Approximate values from a learned model for materials that may not exist.

We ran ML-r2SCAN meta-GGA on GaNb in contact with HfO$_{2}$ (remark: a learned potential made the glass; this method failed a lab check) and found that its Φ$_{m}$,eff is 4.00 eV.

We ran ML-r2SCAN meta-GGA on crystalline Mo3VN4 on amorphous ZrO2 (remark: a learned potential made the glass; this method failed a lab check) and found that its Φ$_{m}$,eff is 3.85 eV.

When MnSi$_{3}$ in contact with HfSiO$_{4}$ is calculated with ML-r2SCAN meta-GGA (remark: a learned potential made the glass; this method failed a lab check), the Φ$_{m}$,eff is 4.35 eV.

We ran ML-r2SCAN meta-GGA on Ru$_{3}$W in contact with ZrO$_{2}$ (remark: a learned potential made the glass; this method failed a lab check) and found that its Φ$_{m}$,eff is 4.36 eV.

When crystalline Au$_{3}$Ni in contact with HfO$_{2}$ is calculated with ML-r2SCAN meta-GGA (remark: a learned potential made the glass; this method failed a lab check), the Φ$_{m}$,eff is 4.96 eV.

We ran ML-r2SCAN meta-GGA on crystalline Bi3CdN4 on amorphous Al2O3 (remark: a learned potential made the glass; this method failed a lab check) and found that its Φ$_{m}$,eff is 4.09 eV.

We ran ML-r2SCAN meta-GGA on crystalline Ti$_{3}$HfN$_{4}$ in contact with HfSiO$_{4}$ (remark: a learned potential made the glass; this method failed a lab check) and found that its Φ$_{m}$,eff is 3.86 eV.

We ran ML-r2SCAN meta-GGA on largely disordered Hf$_{3}$Ru in contact with Al$_{2}$O$_{3}$ (remark: a learned potential made the glass; this method failed a lab check) and found that its Φ$_{m}$,eff is 3.66 eV.

When crystalline Hf$_{3}$MoC$_{4}$ in contact with HfO$_{2}$, with 4.5 O/nm² at the interface is calculated with ML-r2SCAN meta-GGA (remark: a learned potential made the glass; this method failed a lab check), the Φ$_{m}$,eff is 3.74 eV.

We ran ML-r2SCAN meta-GGA on crystalline W$_{3}$HfC$_{4}$ in contact with ZrO$_{2}$, with 4.5 O/nm² at the interface (remark: a learned potential made the glass; this method failed a lab check) and found that its Φ$_{m}$,eff is 3.95 eV.

When Cd$_{3}$Ti in contact with Al$_{2}$O$_{3}$ is calculated with ML-r2SCAN meta-GGA (remark: a learned potential made the glass; this method failed a lab check), the Φ$_{m}$,eff is 3.74 eV.

We ran ML-r2SCAN meta-GGA on Pt$_{3}$Ta in contact with Al$_{2}$O$_{3}$ (remark: a learned potential made the glass; this method failed a lab check) and found that its Φ$_{m}$,eff is 4.83 eV.

When Al$_{3}$Be in contact with HfO$_{2}$ is calculated with ML-r2SCAN meta-GGA (remark: a learned potential made the glass; this method failed a lab check), the Φ$_{m}$,eff is 3.48 eV.

When TcTi in contact with Al$_{2}$O$_{3}$ is calculated with ML-r2SCAN meta-GGA (remark: a learned potential made the glass; this method failed a lab check), the Φ$_{m}$,eff is 3.95 eV.

We ran ML-r2SCAN meta-GGA on Ga$_{3}$Pt in contact with HfO$_{2}$ (remark: a learned potential made the glass; this method failed a lab check) and found that its Φ$_{m}$,eff is 3.85 eV.

We ran ML-r2SCAN meta-GGA on crystalline Nb$_{3}$HfC$_{4}$ in contact with HfSiO$_{4}$ (remark: a learned potential made the glass; this method failed a lab check) and found that its Φ$_{m}$,eff is 4.40 eV.